Machine-learning estimates, not calculations

| Crystal | Space group | System | Theory | Remark | Result |
|---|---|---|---|---|---|
| monoclinic HfO2 | P21/c, no. 14 | substitutional N impurity at the O site paired with a substitutional N impurity at the O site | ML-predicted HSE06 | shallow levels aren't counted | ε(+1/+2) − Ev 2.41 eV |
| GaInO4Zn | P2/m, no. 10 | substitutional Ta impurity at the Ga site paired with a Mn interstitial defect, chemically ordered alloy | estimated HSE06 | shallow levels aren't counted | ε(+4/+5) − Ev 0.71 eV |